{"formula": "rhombohedral Y3N2 (0001) surface", "sg": "R-3m, #166", "xc": "ML-RPBE", "ΔE_ads(CH3) at the RPBE level [eV]": -0.25}
{"formula": "rhombohedral Y8Zn3AsO2 (11-20) surface", "sg": "R3m, #160", "xc": "ML-r2SCAN", "adsorption energy E_ads of F at the r2SCAN level [eV]": -3.52}
{"formula": "tetragonal La2Pd2Pt4Si (114) surface", "sg": "I4/mmm, #139", "xc": "ML-RPBE", "ΔE_H (RPBE) [eV]": -0.39}
{"formula": "cubic CuW2 (110) surface", "sg": "Fd-3m, #227", "xc": "an ML model of the study of adsorption in HSE06 (starting from r²SCAN's structures)", "ΔE_N* (HSE06) [eV]": -2.13}
{"formula": "monoclinic AcMnN2 (001) surface", "sg": "C2, #5", "xc": "an ML model of the study of adsorption in HSE06+D4 (starting from r²SCAN+rVV10's structures)", "adsorption energy ΔE_H calculated with HSE06+D4 [eV]": -0.95}
{"formula": "tetragonal AuSn (101) surface", "sg": "P4/mmm, #123", "xc": "ML-BEEF-vdW, on RPBE's structures", "E_ads(S) from BEEF-vdW [eV]": -0.16}
{"formula": "tetragonal Zr4TaN4 (001) surface", "sg": "I4/m, #87", "xc": "ML-RPBE", "ΔE_H (RPBE) [eV]": -0.51}
{"formula": "cubic Nb3Ge (110) surface", "sg": "Fm-3m, #225", "xc": "an ML model of the study of adsorption in HSE06 (starting from r²SCAN's structures)", "ΔE_O* (HSE06) [eV]": -2.35}
{"formula": "monoclinic VPd6Cu2 (11-2) surface", "sg": "C2/m, #12", "xc": "ML-RPBE", "ΔE_S (RPBE) [eV]": -1.68}
{"formula": "orthorhombic Sm3Ga2Fe3Ge8 (021) surface", "sg": "Cmcm, #63", "xc": "ML-r2SCAN", "adsorption energy E_ads of H at the r2SCAN level [eV]": -0.42}
{"formula": "tetragonal CoPdP (101) surface", "sg": "P4/nmm, #129", "xc": "ML-RPBE", "ΔE_H (RPBE) [eV]": -0.16}
{"formula": "cubic HfBe3C4 (100) surface", "sg": "Pm-3m, #221", "xc": "ML-RPBE", "ΔE_H (RPBE) [eV]": -0.76}